Estimated by a model fitted to DFT

We ran surrogate HSE06 on C on Si's site next to Ni on Si's site in 4H-SiC (P63mc) and found that its E_b for C_{Si}⁰ + Ni_{Si}²⁻ → (C_{Si}-Ni_{Si})²⁻ (energy cost of separating the pair) is 0.09 eV. When Br on As's site next to Zn on B's site in cubic BAs (F-43m) is calculated with surrogate HSE06, the E_b for Br_{As}⁺ + Zn_{B}⁻ → (Br_{As}-Zn_{B})⁰ (energy cost of separating the pair) is 1.1 eV. We ran ML-predicted HSE06 on P on O's site next to interstitial Cu in monoclinic HfO2 (P21/c) and found that its E_b for P_{O}⁻ + Cuᵢ²⁺ → (P_{O}-Cuᵢ)⁺ (energy cost of separating the pair) is 1.31 eV. When the complex formed by an Al dopant on a Sc site and Mn at an interstitial site in C-type Sc₂O₃ is calculated with surrogate HSE06, the E_b for neutral defects (energy cost of separating the pair) is 0.53 eV. We ran ML-predicted HSE06 on the complex formed by a Ca dopant on a B site and a Ca dopant on a B site in h-BN and found that its E_b for Ca_{B}⁰ + Ca_{B}⁰ → (Ca_{B}-Ca_{B})⁰ (energy cost of separating the pair) is 1.87 eV. When Hf on Si's site next to interstitial K in beta-Si3N4 (P63/m) is calculated with ML-estimated HSE06, the E_b for Fermi energy at the valence band edge (energy cost of separating the pair) is 0.3 eV. We ran ML-estimated HSE06 on Si on O's site next to interstitial H in monoclinic ZrO2 (P21/c) and found that its E_b for Si_{O}⁰ + Hᵢ⁺ → (Si_{O}-Hᵢ)⁺ (energy cost of separating the pair) is 1.23 eV. We ran surrogate HSE06 on the complex formed by a La dopant on an In site and an Y dopant on an In site in bixbyite In₂O₃ (Ia3̄, cubic) and found that its E_b for Fermi energy at mid-gap (energy cost of separating the pair) is 0.02 eV.